Estimates from a network trained on simulations for materials that may not exist (not simulated directly):

- ZrPtSi2 (Pmc21), (010) surface: ML-RPBE adsorption energy of H by RPBE -0.21 eV
- Mn8Co3Re21 (R3), (11-20) surface: ML-RPBE adsorption energy of N by RPBE -1.50 eV
- Ba6LaGaCo2Si4 (I4/mmm), (001) surface: ML-r²SCAN adsorption energy of OOH by r2SCAN 1.72 eV
- ScZrAs<sub>2</sub> (I4<sub>1</sub>/amd, tetragonal), (110)-oriented surface: ML-RPBE adsorption energy of N by RPBE 0.57 eV
- ScTiPd4 (Cmcm), (001) surface: ML-BEEF-vdW, on RPBE's structures adsorption energy of O by BEEF-vdW -1.32 eV
- Zr<sub>3</sub>Al<sub>4</sub>Ga (P4/mmm, tetragonal), (001)-oriented surface: ML-r²SCAN adsorption energy of O by r2SCAN -1.72 eV
- Na<sub>2</sub>NpIn<sub>2</sub> (I4/mmm, tetragonal), (001)-oriented surface: ML-RPBE adsorption energy of N by RPBE -0.14 eV
- CaMgAg<sub>5</sub> (I-4m2, tetragonal), (100)-oriented surface: an ML model of the study of adsorption in HSE06 (starting from r2SCAN's structures) adsorption energy of H by HSE06 -0.19 eV
- Ti2SiAs5Pt2S2 (P1), (10-2) surface: ML-RPBE adsorption energy of H by RPBE -0.28 eV
- Sc3PtSb7 (Pnma), (001) surface: ML-BEEF-vdW, on RPBE's structures adsorption energy of H by BEEF-vdW 0.10 eV
- In<sub>12</sub>Co<sub>8</sub>Ge<sub>5</sub>C<sub>3</sub>O<sub>7</sub> (P31m, trigonal), (11-20)-oriented surface: ML-RPBE adsorption energy of H by RPBE -0.46 eV
- BaGeSn2 (Cmcm), (010) surface: ML-RPBE adsorption energy of C by RPBE 3.97 eV
- ErNiGe3 (Cmmm), (131) surface: ML-RPBE adsorption energy of O by RPBE -0.65 eV
- Ba4PN (P2/m), (111) surface: an ML model of the study of adsorption in HSE06+D4 (starting from r2SCAN's structures) adsorption energy of H by HSE06+D4 -0.88 eV
- YPtAs (P6<sub>3</sub>/mmc, hexagonal), (10-14)-oriented surface: an ML model of the study of adsorption in HSE06 (starting from r2SCAN's structures) adsorption energy of H by HSE06 -0.89 eV
- Cs7 Na1 Ni1 O15 Pu3 (Cm, No. 8), (010) face: an ML model of the study of adsorption in HSE06 (starting from r2SCAN's structures) adsorption energy of H by HSE06 -1.52 eV
- HFeO<sub>2</sub> (I4<sub>1</sub>/amd, tetragonal), (001)-oriented surface: an ML model of the study of adsorption in HSE06+D4 (starting from r2SCAN's structures) adsorption energy of N by HSE06+D4 2.55 eV
- CoGaN<sub>2</sub> (P-4m2, tetragonal), (100)-oriented surface: ML-RPBE adsorption energy of O by RPBE 1.38 eV
- YFe<sub>2</sub>AlC (Cmcm, orthorhombic), (021)-oriented surface: ML-RPBE adsorption energy of H by RPBE -0.74 eV
- Li3Pd3Be2 (P-62m), (20-21) surface: ML-RPBE adsorption energy of S by RPBE -2.17 eV
- Zr<sub>3</sub>TaC<sub>4</sub> (R-3m, rhombohedral), (10-11)-oriented surface: ML-RPBE adsorption energy of O by RPBE -1.52 eV
- Ti<sub>4</sub>S (C2/m, monoclinic), (20-1)-oriented surface: an ML model of the study of adsorption in HSE06+D4 (starting from r2SCAN's structures) adsorption energy of H by HSE06+D4 -1.47 eV
- AlFe<sub>15</sub>Co<sub>2</sub>Hg<sub>3</sub> (C2/m, monoclinic), (001)-oriented surface: ML-RPBE adsorption energy of O by RPBE 1.61 eV
- V<sub>3</sub>AlB<sub>4</sub> (Pmmm, orthorhombic), (001)-oriented surface: an ML model of the study of adsorption in HSE06+D4 (starting from r2SCAN's structures) adsorption energy of N by HSE06+D4 -2.25 eV